Properties predicted by machine learning for real and hypothetical materials (not simulated directly)

compound	space group	case	functional	remark	defect's formation energy in mid-gap, under the growth that favours it [eV]
CaS	Fm-3m	La on Ca's site	an ML model of the study of a defect (r²SCAN, against HSE06's band edges, with one trapped carrier's self-interaction removed)	further charges may be stable	-0.9